# Machine-learning estimates for possibly hypothetical materials (not calculations)

When a neutral nitrogen monovacancy in orthorhombic Hf4SiN2 in #63 (N-rich growth conditions) is calculated with ML-r2SCAN, the ΔEf is 3.74 eV. When a neutral O vacancy in PtO2 in P-3m1 (O-rich) is calculated with ML-r2SCAN+rVV10, the ΔEf is 2.48 eV. When a neutral Zr vacancy in Sr2ZrO4 in Pbam (Zr-rich) is calculated with ML-r2SCAN, the ΔEf is 15.78 eV. When a neutral oxygen monovacancy in monoclinic PbVO3 in #11 (O-rich growth conditions) is calculated with ML-r2SCAN+U+rVV10, the ΔEf is 4.38 eV. When a neutral selenium monovacancy in tetragonal CaY4BiSe4 in #87 (Se-rich growth conditions) is calculated with ML-r2SCAN+rVV10, the ΔEf is 4.68 eV. We ran ML-r2SCAN on a neutral niobium monovacancy in orthorhombic RbNbO3 in #38 (Nb-rich growth conditions) and found that its ΔEf is 13.81 eV. When a neutral O vacancy in La3ScO6 in Ia-3 (O-rich) is calculated with ML-r2SCAN, the ΔEf is 6.13 eV. We ran ML-r2SCAN on a neutral strontium monovacancy in tetragonal Sr2Y2Ti2OF2 in #139 (Sr-rich growth conditions) and found that its ΔEf is 2.02 eV. When a neutral P vacancy in Ra3In2P4 in C2/c (P-rich) is calculated with ML-r2SCAN+rVV10, the ΔEf is 2.20 eV. When a neutral yttrium monovacancy in monoclinic Y3Sc2S7 in #12 (Y-rich growth conditions) is calculated with ML-r2SCAN, the ΔEf is 3.47 eV. When a neutral Pt vacancy in Y4RuPt6Ge6 in Im-3m (Pt-rich) is calculated with ML-r2SCAN, the ΔEf is 1.69 eV. We ran ML-r2SCAN+U on a neutral O vacancy in Cu2Pd3O8 in C2/m (O-rich) and found that its ΔEf is 1.56 eV. When a neutral tantalum monovacancy in monoclinic Ta8Zn3 in #12 (Ta-rich growth conditions) is calculated with ML-r2SCAN, the ΔEf is 2.08 eV. When a neutral selenium monovacancy in monoclinic K2Sc2ZrSe6 in #12 (Se-rich growth conditions) is calculated with ML-r2SCAN+rVV10, the ΔEf is 4.18 eV. When a neutral Ge vacancy in CaGa2Ge2O8 in P-1 (Ge-rich) is calculated with ML-r2SCAN, the ΔEf is 9.49 eV. We ran ML-r2SCAN on a neutral sulfur monovacancy in trigonal Ti3S in #149 (S-rich growth conditions) and found that its ΔEf is 4.61 eV. When a neutral rhodium monovacancy in tetragonal La2RhIrB2N2 in #115 (Rh-rich growth conditions) is calculated with ML-r2SCAN, the ΔEf is 2.16 eV. We ran ML-r2SCAN on a neutral scandium monovacancy in trigonal ScAl2N3 in #156 (Sc-rich growth conditions) and found that its ΔEf is 10.17 eV. When a neutral oxygen monovacancy in monoclinic Sr2SnVO6 in #14 (O-rich growth conditions) is calculated with ML-r2SCAN, the ΔEf is 4.29 eV. We ran ML-HSE06 on a neutral sulfur monovacancy in trigonal AlSi2S in #164 (S-rich growth conditions) and found that its ΔEf is 4.34 eV. We ran ML-r2SCAN on a neutral Nb vacancy in NbAuPd in P-62m (Nb-rich) and found that its ΔEf is 1.83 eV. We ran ML-r2SCAN on a neutral yttrium monovacancy in monoclinic YPd3Si2 in #12 (Y-rich growth conditions) and found that its ΔEf is 4.13 eV. We ran ML-r2SCAN+rVV10 on a neutral bismuth monovacancy in orthorhombic ZnAgBiTe2S in #49 (Bi-rich growth conditions) and found that its ΔEf is 1.91 eV. When a neutral magnesium monovacancy in orthorhombic Na2Mg2FeH8 in #55 (Mg-rich growth conditions) is calculated with ML-r2SCAN, the ΔEf is 2.69 eV.